Values estimated by a neural network for materials that may not exist

[ML-r²SCAN] Al3Au2RhCr3 (P-62m, #189): cohesion energy calculated with SO coupling = 4.1 eV/atom
[ML-r²SCAN] BaRb3KHg (P21/m): cohesion energy calculated with SO coupling = 1.7 eV/atom